Surrogate-model predictions

At the ML-predicted r2SCAN+rVV10 level, Fd-3m ZrMo2(100) on P6/mmm ScB2(11-20) shows an ideal work of separation of 4.99 J m-2.
According to ML-predicted r2SCAN+rVV10, P4̄m2 InGaSb₂(100) [zincblende (110)] deposited on Pa3̄ MgSe₂(110) has an ideal work of separation of 0.92 J m-2.
According to ML-predicted r2SCAN+rVV10, Ibam SiS₂(010) deposited on P4/nmm NdOBr(001) has an ideal work of separation of 0.28 J m-2.
According to ML-predicted r2SCAN+rVV10, Pnma YCuS2(100) on Pnnm Bi2O2S(011) has an ideal work of separation of 1.02 J m-2.